Estimates for ideal, clean interfaces

{"compound": "interface between Rh(001) and diamond-structured C(111)", "method": "estimated r2SCAN+rVV10", "remark": "this method failed its lab check", "interfacial cleavage energy [J/m2]": 2.89}
{"compound": "Pm-3m CuAu3(100)/I-42m Cu2HgGeS4(001)", "method": "estimated r2SCAN+rVV10", "remark": "this method failed a lab check: work of separation", "work of separation (WoS) [J/m2]": 1.3}